Within ML-HSE06, a (01-12) slab of rhombohedral W2Ba3O9 [#167] (from the bulk band edges) is found to have an ionization energy of 7.2 eV.
Within ML-r2SCAN+rVV10, the (101) surface of Ba2ZrSe2S2 [Pnma] (from the bulk band edges) is found to have an ionization energy of 5.1 eV.
A (10-11) slab of hexagonal Sn3Mg3Rb2K4 [#194] (from the bulk band edges) was studied in ML-HSE06, where its ionization energy equals 2.4 eV.
The (001) surface of Y2ZrGeSe6 [P21/m] (from the bulk band edges) was studied in ML-HSE06, where its ionization energy equals 5.8 eV.